The following values are all machine-learning estimates of the named functional's results, rather than calculations or measurements. Some random noise has been added.

For Pb(111)/NaCl(001) (rock salt structure) with 9.7 S atoms per square nanometre between film and substrate (remark: this method failed a lab check: a work of adhesion's change between two substrates), the ML-estimated r2SCAN+rVV10 relaxed work of separation (cost per unit area of detaching the film, with the impurity on the more favourable face) is 0.4 J/m².
For the association energy (energy released on pairing, with all species neutral) for an extra Mo atom between lattice sites trapped at the Si vacancy in silicon, the ML-estimated HSE06 value is about 2.9 eV.
In the ML-estimated HSE06 description of a pair of adjacent defects in bixbyite In2O3 comprising a single Na atom replacing In and a single Ta atom replacing In, the association energy (energy released on pairing, with all species neutral) is about 4.17 eV.
For reference, the ML-estimated HSE06 pair dissociation energy (energy needed to split the neutral pair into isolated neutral defects) for a single La atom replacing Si in the first coordination shell of one N atom in place of a host Ge atom in SiGe, ordered as zinc blende (the real alloy is random) is 3.8 eV.
Estimated segregation energy (dopant energy at the best interface site minus that inside the semiconductor) for an interface between MoSi2 and Ge(111) containing one Na atom in an interstitial position (remark: an idealized interface) (ML-estimated r2SCAN): 0.1 eV.
This section concerns a single Ag interstitial attached to a dopant-vacancy complex of composition Ge3V in silicon (remark: all defects neutral), whose incremental interstitial binding energy in ML-estimated HSE06 is 4.0 eV.
